Estimates, from a fitted model

For each compound: ML-estimated phonon thermal conductivity [W/m·K]; ML-estimated Debye temperature [kelvin]; ML-estimated modulus of compression [gigapascals]; ML-estimated ΔH_f [eV per atom]
RbInTe2 | 0.81 141 17.4 -0.81
RbNa6NdS5 | 1.50 289 32.5 -1.51
Ge2TeOs | 4.18 239 93 -0.18
Ga3NP2 | 33.6 475 112 -0.49
Sn4S5 | 1.22 219 28.6 -0.50
BaTm2Ti3Te3Se7 | 1.09 202 42.0 -1.47
Li5Al0.5As0.5S4 | 1.97 403 37.4 -1.31